Estimates from a network trained on simulations for known or invented materials:

We ran ML-r2SCAN+rVV10 on monoclinic AlInTe4Zn (#10) (temperature: 300) and found that its isotopically pure average lattice thermal conductivity at 300 K (r2SCAN, BTE) is 3.7 W/mK. We ran ML-r2SCAN+rVV10 on monoclinic InRbSb4 (#5) (temperature: 300) and found that its isotopically pure average lattice thermal conductivity at 300 K (r2SCAN, BTE) is 0.89 W/mK. When monoclinic F6Rb2TlY (#14) (at a temperature of 300 K) is calculated with ML-r²SCAN, the κL (isotopically pure) is 0.57 W/mK. We ran ML-r2SCAN+rVV10 on monoclinic As2SnSr (#14) and found that its isotopically pure average lattice thermal conductivity at 300 K (r2SCAN, BTE) is 1.38 W/mK. When monoclinic BO3Y (#14) (temperature: 300) is calculated with ML-r²SCAN, the isotopically pure average lattice thermal conductivity at 300 K (r2SCAN, BTE) is 5.1 W/mK. We ran ML-r²SCAN on triclinic CrO8SbSc2 (#2) (at a temperature of 300 K) and found that its κL (isotopically pure) is 8.5 W/mK. We ran ML-r2SCAN+U on LaV(AsO4)2 (C2) (at 300 K) and found that its κL (isotopically pure) is 2.48 W/mK. We ran ML-r2SCAN+rVV10 on tetragonal Ga2S5Si (#84) and found that its isotopically pure average lattice thermal conductivity at 300 K (r2SCAN, BTE) is 4.8 W/mK. When Ho4Te3SF4 (P1) is calculated with ML-r²SCAN, the isotopically pure average lattice thermal conductivity at 300 K (r2SCAN, BTE) is 2.12 W/mK. We ran ML-r2SCAN+rVV10 on monoclinic Al6Lu4S9Se6 (#4) (at a temperature of 300 K) and found that its κL (isotopically pure) is 1.27 W/mK. When BaYPuO6 (P-31c) (at 300 K) is calculated with ML-r2SCAN+U, the κL (isotopically pure) is 3.03 W/mK. When monoclinic Cs2O3Zr (#15) (at a temperature of 300 K) is calculated with ML-r²SCAN, the κL (isotopically pure) is 1.17 W/mK. We ran ML-r²SCAN on Cs2InAlO4 (P-3m1) and found that its isotopically pure average lattice thermal conductivity at 300 K (r2SCAN, BTE) is 4.5 W/mK. When triclinic CeO16Si7 (#2) is calculated with ML-r²SCAN, the isotopically pure average lattice thermal conductivity at 300 K (r2SCAN, BTE) is 2.57 W/mK. We ran ML-r²SCAN on monoclinic Ge3N12WY2Zn6 (#4) (at a temperature of 300 K) and found that its κL (isotopically pure) is 10.7 W/mK. We ran ML-r2SCAN+rVV10 on rhombohedral MgSc2Se4 (#160) (temperature: 300) and found that its isotopically pure average lattice thermal conductivity at 300 K (r2SCAN, BTE) is 6.5 W/mK. When monoclinic CoHo3O12SiTi2 (#13) (at a temperature of 300 K) is calculated with ML-r²SCAN, the κL (isotopically pure) is 3.04 W/mK. When orthorhombic Cl15MnZr6 (#31) (at a temperature of 300 K) is calculated with ML-r²SCAN, the κL (isotopically pure) is 1.18 W/mK. We ran ML-r2SCAN+rVV10 on orthorhombic Au2MgS2 (#33) (temperature: 300) and found that its isotopically pure average lattice thermal conductivity at 300 K (r2SCAN, BTE) is 1.56 W/mK. We ran ML-r²SCAN on CdSe (F-43m) (temperature: 300) and found that its isotopically pure average lattice thermal conductivity at 300 K (r2SCAN, BTE) is 8.1 W/mK. We ran ML-r²SCAN on tetragonal LiO2Rh (#122) (temperature: 300) and found that its isotopically pure average lattice thermal conductivity at 300 K (r2SCAN, BTE) is 24.1 W/mK. We ran ML-r²SCAN on Ca2MnNiS4 (P21) (at 300 K) and found that its κL (isotopically pure) is 1.24 W/mK. We ran ML-r²SCAN on orthorhombic LiB(CO3)(OH)2 (#74) (at a temperature of 300 K) and found that its κL (isotopically pure) is 3.4 W/mK. When orthorhombic KO6TaU (#74) (at a temperature of 300 K) is calculated with ML-r²SCAN, the κL (isotopically pure) is 1.68 W/mK. When Ti7SiNi4Pt14O34 (R-3) (at 300 K) is calculated with ML-r2SCAN+U, the κL (isotopically pure) is 8.3 W/mK. When trigonal Er2SeTe2 (#164) (at a temperature of 300 K) is calculated with ML-r²SCAN, the κL (isotopically pure) is 3.4 W/mK. When cubic Ga3In2La3O12 (#230) (at a temperature of 300 K) is calculated with ML-r²SCAN, the κL (isotopically pure) is 7.5 W/mK. We ran ML-r²SCAN on Zn2GaNbO6 (Pm) (at 300 K) and found that its κL (isotopically pure) is 4.2 W/mK. When trigonal O9Sc2Sr3Te (#164) (at a temperature of 300 K) is calculated with ML-r²SCAN, the κL (isotopically pure) is 2.88 W/mK. When rhombohedral C3Er2N6 (#167) is calculated with ML-r²SCAN, the isotopically pure average lattice thermal conductivity at 300 K (r2SCAN, BTE) is 2.97 W/mK. When trigonal Gd3LaS6 (#143) is calculated with ML-r²SCAN, the isotopically pure average lattice thermal conductivity at 300 K (r2SCAN, BTE) is 2.40 W/mK. We ran ML-r2SCAN+rVV10 on orthorhombic GaK2NaP2 (#72) (at a temperature of 300 K) and found that its κL (isotopically pure) is 2.68 W/mK.